Machine-learning estimates, not calculations

According to ML-estimated r²SCAN+rVV10, LaCrO3(100) deposited on CuBS2(101) has an interfacial work of separation of 1.15 J/m^2.
At the ML-estimated r²SCAN+rVV10 level, LiGa(111) deposited on RbHoO2(10-14) (remark: this method failed a lab check: work of separation) shows an interfacial work of separation of 0.9 J/m^2.
At the ML-estimated r²SCAN+rVV10 level, Cu2SiS3(010) deposited on LaOF(100) shows an interfacial work of separation of 0.63 J/m^2.
According to ML-estimated r²SCAN+rVV10, Pm-3m ThRh3(111) on Pm-3m HoHg(111) has an interfacial work of separation of 3.17 J/m^2.
At the ML-estimated r²SCAN+rVV10 level, PtAl(110) deposited on Sr2TiO4(110) (remark: this method failed a lab check: work of separation) shows an interfacial work of separation of 1.62 J/m^2.
At the ML-estimated r²SCAN+rVV10 level, Pm-3m Po(100) on Pm-3m Cu3Au(110) shows an interfacial work of separation of 1.52 J/m^2.
At the ML-estimated r²SCAN+rVV10 level, SrZn2As2(10-11) deposited on Sr2NI(10-11) shows an interfacial work of separation of 0.48 J/m^2.
According to ML-estimated r²SCAN+rVV10, TaAs2(10-1) deposited on ScRh3(100) has an interfacial work of separation of 3.52 J/m^2.
According to ML-estimated r²SCAN+rVV10, Nb3Sn(100) deposited on CoGe(001) has an interfacial work of separation of 4.26 J/m^2.
According to ML-estimated r²SCAN+rVV10, V3Si(110) deposited on Nb(110) has an interfacial work of separation of 4.75 J/m^2.
According to ML-estimated r²SCAN+rVV10, Cd(0001) on CeO2(110) (remark: this method failed a lab check: a work of adhesion's change between two substrates) has an interfacial work of separation of 0.91 J/m^2.
At the ML-estimated r²SCAN+rVV10 level, Pm-3m NbO(100) on R-3m Bi2Se3(0001) (remark: this method failed a lab check: work of separation) shows an interfacial work of separation of 2.43 J/m^2.
According to ML-estimated r²SCAN+rVV10, TiSb2(110) deposited on Ti3AlC(100) has an interfacial work of separation of 2.54 J/m^2.
At the ML-estimated r²SCAN+rVV10 level, TiO(001) deposited on tetragonal BaTiO3(210) (remark: this method failed a lab check: work of separation) shows an interfacial work of separation of 2.71 J/m^2.
At the ML-estimated r²SCAN+rVV10 level, LaCu2(10-10) deposited on AgAlTe2(110) (remark: this method failed a lab check: work of separation) shows an interfacial work of separation of 1.47 J/m^2.
At the ML-estimated r²SCAN+rVV10 level, ThRh3(100) deposited on MgAl2C2(0001) (remark: this method failed a lab check: work of separation) shows an interfacial work of separation of 3.71 J/m^2.